{"formula": "Rb3NaW2O8", "sg": "P-3m1", "xc": "ML-HSE06", "remark": "without LO-TO splitting", "highest phonon wavenumber at q = 0 (without LO–TO splitting) [1/cm]": 983}
{"formula": "HfS2 monolayer contacted by Au (100)", "xc": "ML-r2SCAN+rVV10", "unrelaxed work of adhesion [J/m²]": 0.63}
{"formula": "RaHI", "sg": "P4/nmm", "case": "(102) surface", "xc": "ML-r2SCAN+rVV10", "γ_surf [J/m²]": 0.37}
{"formula": "Mg7Ti4VO15", "sg": "Fm-3m", "xc": "ML-r2SCAN+U and HSE06", "optical dielectric constant": 4.18}
{"formula": "LiSrBiMoO6", "sg": "P21", "xc": "ML-r2SCAN", "formation enthalpy [eV per atom]": -2.25}
{"formula": "Co (0001) in contact with monoclinic tungsten trioxide-type WO3 (010)", "xc": "ML-r2SCAN+rVV10 with HSE06 band edges", "Schottky barrier Φ_n [eV]": -0.05}
{"formula": "Cd10In7HgSb7S11", "sg": "C2/c", "xc": "ML-r2SCAN", "average lattice thermal conductivity κ_L at 300 K without isotope scattering (Boltzmann transport equation, r2SCAN) [W m-1 K-1]": 1.68}
{"formula": "CaSeO4(31-1) surface", "sg": "Cc", "xc": "ML-r2SCAN", "γ_surf [J/m²]": 0.47}
{"formula": "Sr4CaGa7ClO15", "sg": "P213", "xc": "ML-r2SCAN+rVV10", "shear modulus [GPa]": 32.6}
{"formula": "MgSc7Ga6Cu2Ag", "sg": "I-4m2", "xc": "ML-r2SCAN", "shear modulus [GPa]": 51}
{"formula": "a-SiO2 with a TiLa overlayer", "xc": "ML-r2SCAN", "remark": "a learned potential made the glass; this method failed a lab check", "WF_eff [eV]": 3.07}
{"formula": "Sc6NiAu2(001) surface", "sg": "Fmmm", "xc": "ML-r2SCAN", "γ_surf [J/m²]": 1.29}